{"formula": "Ti(0001) on Si2N2O(010) (sinoite structure)", "xc": "ML-r2SCAN+rVV10 with HSE06 band edges", "electron barrier [eV]": 3.37}
{"formula": "Ti5FeNi8Ir", "sg": "P4/mmm, #123", "xc": "ML-r2SCAN meta-GGA", "plasma frequency [eV]": 2.97}
{"formula": "Hf3Te2 (001) (I4/mmm) grown on MoTe2 (0001) (P63/mmc)", "xc": "ML-r2SCAN+rVV10", "remark": "this method failed a lab check", "work of separation [J/m²]": 0.33}
{"formula": "single-layer SnSe/Pt (111) interface", "xc": "ML-r2SCAN+rVV10 with HSE06 band edges", "remark": "this method failed a lab check", "electron barrier [eV]": 0.87}
{"formula": "CaIn", "sg": "Pm-3m, #221", "case": "(211) face", "xc": "ML-r2SCAN meta-GGA", "work function [eV]": 3.12}
{"formula": "CeAuAsO", "sg": "P4/nmm", "xc": "ML-r2SCAN, from the Fermi surface", "mean plasma frequency [eV]": 1.29}
{"formula": "amorphous boron zinc silicon oxide (Zn/(B+Zn+Si) = 0.38, Si/(B+Zn+Si) = 0.09)", "xc": "ML-r2SCAN+rVV10", "remark": "a learned potential made the glass", "Young's modulus [GPa]": 61}
{"formula": "LuB2/β-Ga2O3 (001) interface", "xc": "ML-r2SCAN meta-GGA", "interface energy [J/m²]": -2.44}